| Compound | Space group | Functional | Static permittivity |
|---|---|---|---|
| CsYZnSe3 | P21 | ML-r²SCAN and r²SCAN+rVV10 | 10.3 |
| BaLaO5Sb | Pna2_1, #33 | ML-r2SCAN | 16.8 |
| F4MnTl | C2/c, #15 | ML-r²SCAN+U and HSE06 | 14.3 |
| Ca6Hf6MoN16W | P2_1, #4 | ML-r2SCAN | 47.1 |
| Li2GdScF8 | I-4 | ML-r2SCAN | 9.3 |
| Ga2Mg2N4Sr | Cm, #8 | ML-HSE06 | 15.5 |
| AsFSrZn | P2_1, #4 | ML-r2SCAN | 14.6 |
| beta-NiO4U | - | ML-r²SCAN+U and HSE06 | 14.5 |
| Ag2Be2F7K | R32, #155 | ML-r2SCAN | 7.5 |
| AgORb | Pnma, #62 | ML-r2SCAN | 6.39 |
| NaFeTaO4 | Pna21 | ML-r²SCAN+U, with HSE06's ε∞ | 27.2 |
| RbS2SeTi | P-1, #2 | ML-r²SCAN and r²SCAN+rVV10 | 12.1 |
| AgBi2LiO4 | C2, #5 | ML-r2SCAN | 23.5 |
| FeO6Pr3 | Cmc2_1, #36 | ML-r²SCAN, with HSE06's ε∞ | 15.1 |
| F4FeK | Cmcm, #63 | ML-r²SCAN+U and HSE06 | 7.7 |
| FNaO4PY | C2/m, #12 | ML-r2SCAN | 10.3 |
| CaHfF6 | Fm-3m | ML-r2SCAN | 5.02 |
| Al2GeLa2S8 | Cmc2_1, #36 | ML-r2SCAN | 13.3 |
| Ca2Gd2O5 | C2/m | ML-r2SCAN | 17.4 |
| As2LaO4SbSrZr | P2_1, #4 | ML-HSE06 | 23.3 |
| AlAg(SO4)2 | C2/m | ML-HSE06 | 7.4 |
| Li2NiO8W2 | P-1, #2 | ML-r²SCAN+U and HSE06 | 13.4 |
| Si9O17Te | P21 | ML-r2SCAN | 4.72 |
| AsBa2Mg2OSb | I4mm, #107 | ML-r²SCAN and r²SCAN+rVV10 | 17.8 |
| Y3MgBeSiO8 | P41 | ML-r2SCAN | 14.7 |
| KMnO12P4 | P1, #1 | ML-r²SCAN+U, with HSE06's ε∞ | 5.83 |
| ordered Sr0.5Ca0.5F2 | P4/nmm, #129 | ML-r²SCAN and r²SCAN+rVV10 | 8.1 |
| Al4SiGe3S11 | P-4n2 | ML-r²SCANh | 10.2 |
| MoO6Sn3 | C2/c, #15 | ML-r2SCAN | 28.1 |
| CaGa2O4 | Pccn, #56 | ML-r2SCAN | 12.5 |
| ordered CaSe0.5Te0.5 | P3m1, #156 | ML-r²SCAN and r²SCAN+rVV10 | 8.6 |
| Li4AgBr5 | P3m1 | ML-r²SCAN and r²SCAN+rVV10 | 5.06 |